Approximate values: calculated results with some random noise added.

Going by approximate r2SCAN+rVV10 with HSE06 band edges, the Φ_Bn for an Ir(110) contact to ML PtS2 (remark: this method failed a lab check: a barrier's change between two contacts, against spectra) should be 1.55 eV.
As for diffusion of the Se(Si)-V(Si) complex in 4H-SiC (P6_3mc, #186, charge state -2), the 2D migration barrier in the (0 0 1) plane with approximate HSE06 comes out at 5.44 eV.
For reference, the approximate r2SCAN segregation energy normalised per defect for the Ru (10-11) grain boundary with C segregated to interstitial sites 2 and 3 is about -0.67 eV.
The value we adopt for the approximate r2SCAN 2D migration barrier in the (0 0 1) plane of hydrogen diffusing interstitially in 4H-SiC (P6_3mc, #186, charge state -1) is 3.09 eV.
As for crystalline Zr3ScC4 on amorphous HfO2 (remark: a learned potential made the glass), the W_sep (unrelaxed) with approximate r2SCAN comes out at 3.49 J/m2.
Note on the V(N)–S(N) center in wurtzite AlN (P6_3mc, #186): E_b for S(N)⁺ + V(N)⁻ ⇌ (S(N)-V(N))⁰ (isolated defects minus complex) with approximate PBE0 is about 1.4 eV.
Approximate PBE0 predicts the metastable (2+/3+) triple donor level above the valence band for Mg on Ga's site next to N on O's site in beta-Ga2O3 (C2/m) to be about 2.1 eV.
System: Be on Ga's site next to F on N's site in wurtzite GaN (P63mc); functional: approximate HSE06; E_b for Fermi level at the conduction band minimum (isolated defects minus complex): about 1.02 eV.
Within approximate HSE06 with spin–orbit coupling, the VBO (Al0.625Ga0.375P0.625Sb0.375 relative to Al0.75Ga0.25As0.625P0.375) for Al0.625Ga0.375P0.625Sb0.375/Al0.75Ga0.25As0.625P0.375 on GaAs(001) comes to 0.42 eV.
Checked the approximate HSE06 interfacial segregation energy relative to bulk GaSb for P incorporated on the Sb sublattice at the InAs-on-GaSb(001) interface (1.33×10¹⁴ per cm²) and got -0.17 eV.
Estimated change in electron Schottky barrier height for the S-doped a-Ti0.33(Si,Ge)0.67/Si0.5Ge0.5 contact (sample 4, dopant on Ge site 3 in plane 3, with 3 Ge and 1 Si neighbors) (approximate r2SCAN (VASP, relaxed)): -0.19 eV.
